Predictions of a model fitted to DFT for materials that may not exist (not simulated directly):

ML-DFT (r2SCAN) gives the Cu-Cd compound CuCd (Pm-3m) a formation energy of 0.05 eV per atom.
ML-r2SCAN+rVV10 predicts that bilayer YTe3 (remark: this method failed a lab check) has a work of separation of 0.380 J/m².
ML-r2SCAN+rVV10 predicts that bilayer CoSe3 (remark: this method failed a lab check) has a work of separation of 0.583 J/m².
ML-DD-RSH-CAM gives Cu_{Zn} in double perovskite La2ZnPtO6 (remark: further charges may be stable) a transition level above valence band (0/-1) of 2.95 eV.
ML-DFT (r2SCAN) predicts that lithium beryllium aluminum sulfide (LiBe2AlS4) (Pmn21) has a predicted band gap of 4.28 eV.
ML-DFT (r2SCAN) gives lithium tin tungsten oxide (Li2SnWO6) (Fm-3m) a mean electron effective mass of 0.87 electron masses.
ML-DFT (r2SCAN) predicts that the Tm-Lu-Os compound TmLuOs (P-4m2) has a shear modulus of 40.3 GPa.
ML-DFT (r2SCAN) predicts that the (010) surface plane of Sr-Ni-In compound Sr5Ni6In11 (Cmmm) has an adsorption energy of S by r2SCAN of -2.30 eV.
ML-r2SCAN+rVV10, averaged at 300 K gives indium aluminum sulfide (In5AlS9) (P63cm) a mean hole mass of 2.37 mₑ.
ML-DD-RSH-CAM predicts that Ge_{As} in lutetium nickel arsenide (LuNiAs) (F-43m) (remark: further charges may be stable) has a transition level above valence band (0/-1) of 0.00 eV.
ML-DFT (r2SCAN) gives the (103) surface plane of silicon diphosphide (SiP2) (P4/nmm) a work function of 5.06 eV.
ML-r2SCAN+rVV10 predicts that monolayer WSe2 on Ag(100) has a unrelaxed work of separation of 0.68 J/m².
an ML model of the study of a defect (r2SCAN, against HSE06's band edges) predicts that Sm on the Sc site in Sc11Nb3O24 (P1) (remark: further charges may be stable) has a defect's formation energy in mid-gap, under the growth that favours it of 0.71 eV.
ML-hybrid DFT (HSE06) gives the (010) surface of Ca2MgCrN4 (Pmn21) (from the bulk band edges) an ionization potential of 3.51 eV.
ML-DFT (r2SCAN) predicts that amorphous Al2O3 with a largely disordered Ga3Ti metal gate (remark: a learned potential made the glass; this method failed a lab check) has an effective work function of 4.05 eV.
ML-r2SCAN+rVV10 predicts that single-layer α-In2Se3 (tetrahedral In down) in contact with Bi(01-12) has a unrelaxed work of separation of 0.28 J/m².
ML-r2SCAN+rVV10 with HSE06 band edges predicts that CuZn(110) on MgF2(100) (rutile structure) has an electron barrier of 2.70 eV.
ML-r2SCAN+rVV10 predicts that bilayer ZnBi2Te4 (remark: this method failed a lab check) has a work of separation of 0.301 J/m².
ML-DFT (r2SCAN) predicts that V6Cr7PtRhC9 (Cmmm) has a shear modulus of 153 GPa.
ML-r2SCAN+rVV10 with HSE06 band edges gives an orthorhombic Ir2Si(010) contact to orthorhombic RuAs2(010) (remark: this method failed a lab check) an electron barrier of -0.05 eV.
ML-r2SCAN+rVV10 gives lanthanum gallium selenide (La5Ga2Se2) (Cmce) a plasma frequency of 1.69 eV.
ML-r2SCAN+rVV10 gives the (102) surface plane of ordered In0.5Al0.5N (I-42d) an ionization potential of 5.48 eV.
ML-DFT (r2SCAN) predicts that Ba2ZnAs2 (Cmc21) has an electronic permittivity of 9.6.
ML-DFT (r2SCAN) predicts that PdGa5 on GaN(000-1) has an interface energy of 0.97 J/m².